ML-r²SCAN gives orthorhombic Sr2NiSc3 in Pmm2 a free-carrier plasma frequency of 2.05 eV.

ML-r²SCAN gives triclinic GdZr6TiInAu in P1 a free-carrier plasma frequency of 2.16 eV.

ML-r²SCAN predicts that Fe2Ni6Si in C2/m has a free-carrier plasma frequency of 4.70 eV.

ML-r²SCAN gives trigonal Mg2Rh3Bi in P-3m1 a free-carrier plasma frequency of 3.67 eV.

ML-r²SCAN+rVV10 gives In2Ta3HSe6 in P-3c1 a free-carrier plasma frequency of 2.51 eV.

ML-r²SCAN+rVV10 predicts that tetragonal Ti4MoRu3 in P4/mmm has a free-carrier plasma frequency of 4.98 eV.

ML-r²SCAN predicts that trigonal V3Cu3NiRu3 in P-31m has a free-carrier plasma frequency of 3.08 eV.

ML-r²SCAN predicts that monoclinic Sr2TiIrO6 in P21/c has a free-carrier plasma frequency of 1.92 eV.

ML-r²SCAN gives hexagonal Mg2IrGe3 in P63/mmc a free-carrier plasma frequency of 3.84 eV.

ML-r²SCAN gives monoclinic Mg2Rh2Ga3 in C2/m a free-carrier plasma frequency of 4.86 eV.

ML-r²SCAN gives trigonal Ba6PtPdAu in P-31c a free-carrier plasma frequency of 1.99 eV.

ML-r²SCAN+rVV10 predicts that tetragonal Cs2Sc2Bi2S in I4/mmm has a free-carrier plasma frequency of 1.27 eV.

ML-r²SCAN+rVV10 predicts that LuScSbAs in R3m has a free-carrier plasma frequency of 2.61 eV.

ML-r²SCAN predicts that tetragonal Mo10Si5P in I422 has a free-carrier plasma frequency of 3.54 eV.

ML-r²SCAN gives Hf4Ni3As8 in P-4m2 a free-carrier plasma frequency of 4.13 eV.

ML-r²SCAN gives triclinic Cu24AsSe9S2 in P1 a free-carrier plasma frequency of 1.35 eV.